Surrogate-model predictions

With ML-r2SCAN+rVV10, we obtain for tetragonal SrGa4 (112) on tetragonal Sr2TiO4 (001) (remark: this method failed a lab check: work of separation) a work of separation of 0.72 J/m².

Calculations on tetragonal MnIr (112) on orthorhombic ScSi (001) with ML-r2SCAN+rVV10 yield a work of separation of 3.78 J/m².

Calculations on cubic ScSb (100) on cubic TiN (100) with ML-r2SCAN+rVV10 yield a work of separation of 1.16 J/m².

Calculations on monoclinic TaSe3 (001) on rhombohedral NiBr2 (0001) with ML-r2SCAN+rVV10 (remark: this method failed a lab check: work of separation) yield a work of separation of 0.23 J/m².

With ML-r2SCAN+rVV10, we obtain for cubic Mg2Ge (111) on hexagonal CdSe (0001)A a work of separation of 1.08 J/m².

Calculations on P63/mmc Hf(0001) on I-4 ZnIn2Se4(100) with ML-r2SCAN+rVV10 (remark: this method failed a lab check: work of separation) yield a work of separation of 2.15 J/m².

Calculations on body-centered cubic V (110) on tetragonal Ba2SnO4 (001) with ML-r2SCAN+rVV10 (remark: this method failed a lab check: work of separation) yield a work of separation of 1.2 J/m².

With ML-r2SCAN+rVV10, we obtain for tetragonal SrHBr (001) on trigonal Ge2Sb2Te5 (0001) a work of separation of 0.2 J/m².

With ML-r2SCAN+rVV10, we obtain for α-CaF2 (110) on orthorhombic HfGeTe4 (010) a work of separation of 0.19 J/m².

With ML-r2SCAN+rVV10, we obtain for cubic HfW2 (111) on cubic NaCl (100) (remark: this method failed a lab check: work of separation) a work of separation of 0.6 J/m².

Calculations on the RuO2 (100)/Pb (001) interface with ML-r2SCAN+rVV10 (remark: this method has passed no lab check, and failed one on pairs that react) yield a work of separation of 1.18 J/m².

With ML-r2SCAN+rVV10, we obtain for Fm-3m TiC(100) on Fm-3m HfO2(111) (remark: this method failed a lab check: work of separation) a work of separation of 1.14 J/m².

With ML-r2SCAN+rVV10, we obtain for P63/mmc Nb2AlC(10-10) on P4/mmm FePt(001) a work of separation of 2.95 J/m².

Calculations on cubic ErSb (100) on cubic ZnSe (110) with ML-r2SCAN+rVV10 (remark: this method failed a lab check: work of separation) yield a work of separation of 0.51 J/m².

With ML-r2SCAN+rVV10, we obtain for α-Ti3AlC2 (0001) on chalcopyrite CuAlTe2 (103) (remark: this method failed a lab check: work of separation) a work of separation of 2.75 J/m².

Calculations on ε-Ni3N (10-11) on tetragonal Sn (110) with ML-r2SCAN+rVV10 yield a work of separation of 3.39 J/m².

Calculations on cubic TiIr3 (110) on cubic YIr2 (111) with ML-r2SCAN+rVV10 yield a work of separation of 4.57 J/m².

Calculations on Pd(001) on Al-ended AlB2(0001) (aluminium diboride structure) with ML-r2SCAN+rVV10 (remark: this method has passed no lab check, and failed one on pairs that react) yield a work of separation of 5.36 J/m².

With ML-r2SCAN+rVV10, we obtain for P4/mmm NbIr(101) on Cmc21 Mg2PN3(100) (remark: this method failed a lab check: work of separation) a work of separation of 1.74 J/m².

Calculations on CaCu5-type YCo5 (0001) on NaCl-type InTe (110) with ML-r2SCAN+rVV10 yield a work of separation of 2.16 J/m².

Calculations on cubic Si (100) on trigonal Ho2O2Se (0001) with ML-r2SCAN+rVV10 yield a work of separation of 1.21 J/m².

With ML-r2SCAN+rVV10, we obtain for cubic CuI (110) on cubic NaBr (100) a work of separation of 0.21 J/m².

Calculations on NaCl-type TbAs (100) on Pu2C3-type Y2C3 (100) with ML-r2SCAN+rVV10 yield a work of separation of 1.48 J/m².

Calculations on Pm-3m Ti3InN(111) on Pbcn BiVO4(001) with ML-r2SCAN+rVV10 (remark: this method failed a lab check: work of separation) yield a work of separation of 2.99 J/m².

With ML-r2SCAN+rVV10, we obtain for Pnma Ca2Ge(100) on I41/a CaMoO4(101) a work of separation of 1.13 J/m².

With ML-r2SCAN+rVV10, we obtain for cubic VN (100) on delafossite PtCoO2 (11-20) a work of separation of 2.36 J/m².

With ML-r2SCAN+rVV10, we obtain for monoclinic Sc2Si2O7 (110) on hexagonal NaO (0001) a work of separation of 0.9 J/m².

With ML-r2SCAN+rVV10, we obtain for cubic Ge (111) on hexagonal Al5C3N (0001) a work of separation of 0.89 J/m².

With ML-r2SCAN+rVV10, we obtain for full-Heusler Co2MnSn (100) on hexagonal LaSeF (0001) (remark: this method failed a lab check: work of separation) a work of separation of 1.42 J/m².

Calculations on cubic LaRh2 (100) on hexagonal La (0001) with ML-r2SCAN+rVV10 yield a work of separation of 3.15 J/m².

Calculations on P-3m1 Ni2In3(10-10) on Cmmm Ta5B6(010) with ML-r2SCAN+rVV10 yield a work of separation of 4.02 J/m².

With ML-r2SCAN+rVV10, we obtain for orthorhombic Nb5B6 (010) on half-Heusler YPtSb (110) (remark: this method failed a lab check: work of separation) a work of separation of 2.96 J/m².